Estimates from a network trained on simulations for real and hypothetical materials:

Task: estimate the ML-r2SCAN meta-GGA result for Pt6Tb3Tl2 (Im-3m, No. 229).
Answer: interband contribution to ε_2 at 0.75 eV 48.2

Q: What does ML-r2SCAN meta-GGA give for CaSi2Zn3 (Cmcm, No. 63)?
A: The interband contribution to ε_2 at 0.75 eV is 13.9.